Ti3CuAl3Ge2 (No. 189) was studied in ML-r2SCAN meta-GGA, where its reflectance at 633 nm equals 52.0 %.